Crystal, Symmetry, Case, Functional, Remark, Result
tetragonal Ni₅B₂As(001) surface, I4/mcm, -, ML-DFT-r2SCAN, -, energy of adsorption of H₂O (r²SCAN meta-GGA) -0.34 eV
HfWO4, Cmmm, (010) surface, ML-r²SCAN+rVV10, -, specific surface energy 1.39 J/m²
TaN (110)/ML ZrNCl contact, -, -, ML-r²SCAN+rVV10, -, work per unit area to rigidly separate the interface 1.57 J/m²
rhombohedral strontium phosphate (Sr₃(PO₄)₂), R3̄m, "(101̄1) face, from the bulk band edges", ML-DFT-HSE06, -, VBM depth below vacuum 5.63 eV
"amorphous SiO₂-La₂O₃-Al₂O₃ (19.3 mol% La₂O₃ and 14 mol% Al₂O₃, balance SiO₂)", -, -, an ML model of a learned potential, -, mass per unit volume 3.68 g/cm^3
"film of orthorhombic ZnSiN₂ (100) on cubic GaP (110), fit 2", -, -, ML-r²SCAN+rVV10 with HSE06 band edges, -, valence-band edge of ZnSiN₂ above that of GaP -1.49 eV
cubic CuMn₅Te₈, F4̄3m, -, ML-r²SCAN+rVV10, -, bulk modulus 54 GPa
Ho on InGaAs2(110), -, -, ML-DFT-r2SCAN, -, γ_int -3.57 J/m²
orthorhombic AgIn₂SbTe₂, P2₁2₁2₁, -, ML-r²SCAN+rVV10, without LO-TO splitting, highest-frequency Γ mode without LO–TO splitting 186 cm^-1
"(V,Ca)Ox-inserted amorphous SiO₂/HfO₂ (inserted cations: 75% V, 25% Ca)", -, -, ML-DFT-r2SCAN, a learned potential made the glass; this method failed a lab check; the HfO2 is largely crystalline, shift in threshold voltage -0.361 V
monoclinic Mg₅GeTe₆, C2/m, "Mg self-interstitial, in the growth that favours it most", ML-r²SCAN+rVV10 with HSE06 band edges, further charges may be stable, formation energy with the Fermi level at midgap 1.95 eV
tetragonal SrLaMg₂Co, P4/mmm, -, ML-DFT-r2SCAN, -, plasma frequency ωp 2.96 eV
Tl (0001)/ML phosphorene contact, -, -, ML-r²SCAN+rVV10 with HSE06 band edges, this method failed a lab check, n-type SBH 0.29 eV
B2 HoRh (110) on a hexagonal Li₃P (0001) substrate, -, -, ML-r²SCAN+rVV10 with HSE06 band edges, this method failed a lab check; 4f levels left out, n-type SBH -0.18 eV
triclinic La₃ScN₄(111̄) surface, P1, from the bulk band edges, ML-DFT-HSE06, -, VBM depth below vacuum 2.84 eV
"amorphous ZnO-HfO₂ (35 mol% HfO₂, balance ZnO)", -, -, ML-r²SCAN with HSE06's shift, a learned potential made the glass; this method failed a lab check, estimated optical band gap Eg from the Tauc plot 3.63 eV
1T-TaS₂/ML Bi₂Se₃ contact, -, -, ML-r²SCAN+rVV10 with HSE06 band edges, this method failed a lab check, n-type SBH -0.20 eV
rhombohedral Rb₆Lu₆MoRh₂O₁₈, R3̄, -, ML-DFT-r2SCAN, -, average electron effective mass 8.1 m_e
I-42d CuAlS2(101) on I4/mcm CuMo2(211), -, -, ML-r²SCAN+rVV10, this method failed a lab check, ideal work of separation 2.22 J/m²
monoclinic Cs₂Rb₄Si₃Se₉, C2/m, -, ML-DD-r²SCANH with spin-orbit coupling, -, estimated Eg 4.42 eV
C, P63/mmc, dilute As solute, ML-r²SCAN+rVV10, -, ΔH_sol (elemental solute reference) 6.08 eV
tetragonal Zr₂Pd₂In, P4/mbm, "neutral vacant Pd site, Pd-rich", ML-DFT-r2SCAN, -, E_f 2.09 eV
Li4BiRhO6, C2, -, ML-DFT-r2SCAN, -, formation enthalpy -1.62 eV atom⁻¹
tetragonal RbYTa₂O₇, P4/mmm, -, ML-DFT-r2SCAN, -, effective mass of a hole (m*h) 2.69 m_e